ML estimates for known or invented materials.

## La2Cu15P9Ru8 (space group Pmn21), (230)-oriented surface
ML-RPBE results
RPBE ΔE_ads(*N): 0.02 eV

## amorphous Si0.49Al0.38Mg0.13O1.68
ML-HSE results
remark: a learned potential made the glass
estimated band gap E_g including band-tail states: 5.55 eV

## NaBa3OsO6 (space group R-3c)
ML-HSE results
estimated E_gap: 2.77 eV

## film of Ir(001) on β-YF3-type YF3(010)
ML-r²SCAN+rVV10 with HSE06 band edges results
E_c − E_F at the interface: 4.53 eV

## amorphous Hf0.39Ta0.38Si0.23O2.19
ML-r²SCAN results
remark: a learned potential made the glass
ε_s: 13.3

## film of Na(110) on rutile-type SnO2(101)
ML-r²SCAN+rVV10 results
remark: this method failed a lab check
work of separation: 1.96 J m-2

## Hg3CdTe4 (space group P-43m)
ML-r²SCAN results
ΔE_f: -0.29 eV/atom

## Ag (space group P63/mmc), dilute Mo solute
ML-r²SCAN results
dissolution energy from the elemental solute: 2.62 eV

## amorphous Co20Cu68P12
ML-r²SCAN results
remark: a learned potential made the glass
formation energy E_f: 0.03 eV/atom

## orthorhombic BiVO4, neutral vacancy on the oxygen sublattice, O-rich growth conditions
ML-r²SCAN+rVV10 results
formation enthalpy: 4.14 eV

## Cl dissolved in Ag at 800 K
ML-r²SCAN results
Gibbs energy of GB segregation: -0.47 eV

## ScNb3O9 (space group Pmc21)
ML-r²SCAN results
ε_s: 51.7

## amorphous As24S13Si6Te57
an ML model of a learned potential results
density: 4.90 g/cm³

## Ti2Sb (space group I4/mmm), (112)-oriented surface
ML-r²SCAN results
γ_surf: 1.26 J m-2

## SrCaPtAu (space group Amm2)
ML-r²SCAN results
estimated E_gap: 0.00 eV

## CoMn2O6 (space group Cmce)
ML-r²SCAN results
modulus of rigidity: 50 GPa

## film of Rh(001) on X2 oxyorthosilicate-type Y2SiO5(−111)
ML-r²SCAN+rVV10 with HSE06 band edges results
E_c − E_F at the interface: 3.35 eV

## Cs8PtI6 (space group Fm-3m)
ML-r²SCAN+rVV10 results
modulus of rigidity: 5.3 GPa

## amorphous Ba8Ga23Se19Ta50
ML-r²SCAN+rVV10 results
remark: a learned potential made the glass
formation energy E_f: -0.37 eV/atom

## Mg8Te2As3P3 (space group P63/mmc)
ML-r²SCAN+rVV10 results
ΔE_f: -0.72 eV/atom

## Cu2ZnGeS4 (space group I-42m), substitutional aluminum impurity at the germanium site
ML-r²SCAN with HSE06 band edges results
remark: further charges may be stable
acceptor ionization energy (0/-): 0.08 eV

## Ti3Mn3SiP2 (space group P-62m), (10-10)-oriented surface
ML-r²SCAN results
γ_surf: 2.09 J m-2

## MgS0.25Te0.75/In0.875Al0.125Sb heterostructure on a (110) GaSb substrate
ML-HSE06+SOC results
remark: this method failed a lab check
valence band offset of MgS0.25Te0.75 with respect to In0.875Al0.125Sb: -1.80 eV

## tetragonal K2PtCl4(001)/rhombohedral LaAlO3(01-12)
ML-r²SCAN+rVV10 with HSE06 band edges results
valence band offset of K2PtCl4 with respect to LaAlO3: -0.62 eV